{"compound": "TlIF4", "space_group": "C2/c", "system": "(001) facet", "method": "ML-r²SCAN+rVV10", "ionisation energy [eV]": 6.79}
{"compound": "Al2Ge5Te9", "space_group": "I-42d", "method": "ML-r²SCAN+rVV10", "predicted band gap [eV]": 0.54}
{"compound": "V(110)/Sr-terminated SrZrO3(101) (orthorhombic perovskite structure) stack", "method": "ML-r²SCAN+rVV10 with HSE06 band edges", "electron Schottky barrier [eV]": 0.79}
{"compound": "K4Y3ScS8", "space_group": "R-3m", "method": "ML-r²SCAN+rVV10", "average electron effective mass [mₑ]": 0.67}
{"compound": "BaLaV2Bi2", "space_group": "P-3m1", "method": "ML-r²SCAN+rVV10", "shear modulus G [GPa]": 27.3}
{"compound": "BiGaO3/Ba0.5Ca0.5GeO3 heterojunction grown on SrTiO3(001)", "method": "an ML model of a dielectric-dependent hybrid+SOC", "remark": "this method failed a lab check", "conduction band offset Ec(second layer) − Ec(first layer) [eV]": -2.16}
{"compound": "HgTeO", "space_group": "I-42d", "method": "ML-r²SCAN+rVV10", "bulk elastic modulus [GPa]": 30.0}
{"compound": "Mn solute in W at 750 K", "method": "ML-r²SCAN", "ΔG_seg at grain boundaries [eV]": -0.63}
{"compound": "Rb4BaI4Br2", "space_group": "C222", "system": "neutral rubidium vacancy (V_{Rb}), in the rubidium-rich limit", "method": "ML-r²SCAN+rVV10", "E_form [eV]": 4.56}
{"compound": "a-Ta0.9Ho0.1O2.4 gate dielectric on 4H-SiC", "method": "ML-r²SCAN with hybrid band edges", "remark": "a learned potential made the glass; this method failed a lab check; 4f levels left out", "conduction band offset Ec(insulator) − Ec(semiconductor) [eV]": 0.34}
{"compound": "Ti3Ga/diamond(100) contact", "method": "ML-r²SCAN", "γ_int [J m-2]": 2.63}
{"compound": "Rb4Na3F10", "space_group": "I4/mmm", "method": "ML-HSE06", "predicted band gap [eV]": 0.04}